Surrogate-model predictions

film of Cmcm CaAg(010) on Ibam Ti6Ge5(110); ML-estimated r2SCAN+rVV10; ideal work of separation: 2.04 J/m²
film of P-6m2 TaN(11-20) on R-3m PtCoO2(0001); ML-estimated r2SCAN+rVV10; ideal work of separation: 5.86 J/m²